Estimated by a model fitted to DFT

With estimated HSE06, we obtain for one Be atom in an interstitial position with the V_Hf defect as its nearest neighbour in monoclinic HfO2 in P21/c a binding energy (positive if they attract) (v_Hf(-4) + Be_i(+2) → v_Hf–Be_i(-2)) of 4.56 eV.
With estimated r2SCAN, we obtain for Bi_int in charge state +1 in SiC (3C) a migration energy of 2.48 eV.
Calculations on La on Al's site next to interstitial Fe in corundum (Al2O3) with surrogate HSE06 yield a binding energy for all-neutral constituents of 0.32 eV.
Calculations on one Co atom in an interstitial position paired with one O atom in an interstitial position at nearest-neighbour distance in monoclinic ZrO2 in P21/c with ML-predicted HSE06 (remark: shallow levels aren't counted) yield a transition level below conduction band (0/-1) of 1.99 eV.